Properties predicted by machine learning for known or invented materials:

monoclinic Cs2Ce2BiSbP10 [P2_1/c], neutral cesium monovacancy, Cs-rich limit | ML-r²SCAN+rVV10 | defect formation energy 2.83 eV
(01-12) rhombohedral gallium sesquiselenide surface [R-3c] | ML-r2SCAN | ΔE_S* (r2SCAN) 0.45 eV
hexagonal LiSiB [P6_3mc] | ML-r2SCAN | conduction-band effective mass 0.34 m_0
a-Be0.6As0.4O1.6–GaN interface | ML-r²SCAN with hybrid band edges (remark: a learned potential made the glass; this method failed a lab check) | Ec(Be0.6As0.4O1.6) - Ec(GaN) 2.11 eV
rhombohedral KLuHf2O6 [R3] | ML-r2SCAN | enthalpy of formation -3.53 eV per atom
monoclinic Eu2TiO5 [P2/m] | ML-r2SCAN (remark: without LO-TO splitting) | highest optical phonon frequency at Γ 785 cm^-1
MgGeP2 (110)/SnO (001) interface | ML-r²SCAN+rVV10 (remark: this method failed a lab check) | work of separation per unit area 0.45 J m-2
cubic ordered Cd0.75Mg0.25Te [P-43m], cadmium on the tellurium site | ML-r²SCAN+rVV10 with HSE06 band edges (remark: further charges may be stable) | (0/1-) level relative to the valence band maximum 1.81 eV
tetragonal Ba2TlAlO5 [I4/mcm] | ML-HSE06 | estimated electronic band gap 2.20 eV
(105) tetragonal Ca2Ba2In2As surface [I4_1/amd] | ML-r2SCAN | surface formation energy 0.57 J m-2
tetragonal In8Ir [I4/mmm] | ML-r2SCAN | Drude plasma frequency 6.08 eV
cubic BeHg3Se4 [P-43m], substitutional nickel impurity at the beryllium site | ML-r²SCAN+rVV10 with HSE06 band edges (remark: further charges may be stable) | (1+/0) level relative to the valence band maximum 0.25 eV